Surrogate-model predictions

According to estimated r2SCAN+rVV10, R-3m Bi2Te2Se(0001) on Pbca ZnAs(010) has a work of separation of 0.31 J/m².

At the estimated r2SCAN+rVV10 level, Fd-3m LiGa(111) on Pm-3m TbHg(100) shows a work of separation of 1.79 J/m².

At the estimated r2SCAN+rVV10 level, I41/amd Sn(101) on P63/mmc Ti2GaN(0001) shows a work of separation of 3.31 J/m².

At the estimated r2SCAN+rVV10 level, Immm LiC(011) on Fm-3m Cs2ZrCl6(110) shows a work of separation of 0.22 J/m².

According to estimated r2SCAN+rVV10, P63/mmc Tb(10-10) on Fm-3m LiCl(100) (remark: this method failed a lab check: work of separation) has a work of separation of 0.4 J/m².

According to estimated r2SCAN+rVV10, P6/mmm NbB2(10-11) on Immm Ti3B4(001) has a work of separation of 3.74 J/m².

According to estimated r2SCAN+rVV10, Co2Al9(101) grown on Rb2PbCl6(111) (remark: this method failed a lab check: work of separation) has a work of separation of 1.75 J/m².

According to estimated r2SCAN+rVV10, Ta5N6(0001) grown on RbLaS2(0001) (remark: this method failed a lab check: work of separation) has a work of separation of 0.23 J/m².

According to estimated r2SCAN+rVV10, Mo(110)/TeO2(101) (paratellurite type) (remark: this method failed a lab check: a work of adhesion's change between two substrates) has a work of separation of 2.96 J/m².

At the estimated r2SCAN+rVV10 level, Ni3Se2(10-11) grown on NiSb(10-11) shows a work of separation of 1.6 J/m².

According to estimated r2SCAN+rVV10, KF(100) grown on Ca2Ge(001) has a work of separation of 0.45 J/m².

At the estimated r2SCAN+rVV10 level, Ti2GaN(0001) grown on AlP(110) (remark: this method failed a lab check: work of separation) shows a work of separation of 3.08 J/m².